At the ML-DFT-r2SCAN level, CaRaGe2N4 [I-4] shows a vibrational free energy (600 K) of -59 meV/atom.
At the ML-r2SCAN+rVV10 shifted to the HSE06 gap level, C12H8MgN8PtO4 [C2/c] shows an efficiency of an ideal solar cell 0.5 μm thick by direct absorption of 3.1 %.
At the ML-DFT-r2SCAN level, Fe₂Co₅Ni₅ [Pmm2, orthorhombic] shows a reflectance (450 nm) of 61.4 %.
According to ML-DFT-r2SCAN, YPtAl2 [Cmcm] has a resistivity times mean free path along best axis of 13.3 ×10⁻¹⁶ Ω m².
According to ML-DFT-r2SCAN, Au3AgAs [C2/m] has a reflectance (450 nm) of 58.0 %.
At the ML-r2SCAN+rVV10 shifted to the HSE06 gap level, SrAgScTe₂Se [Cmcm, orthorhombic] shows a direct absorption at 589 nm of 4.8 per μm.
According to ML-DFT-r2SCAN, Ta₅Al₂Zn [I4/mcm, tetragonal] has an absorption of a small sphere in water (700 to 1350 nm) of 4.96 μm²/μm³.
At the ML-DFT-r2SCAN level, Ba8Ni2Ag [C2/m] shows a permittivity at 633 nm (ε1) of -3.5.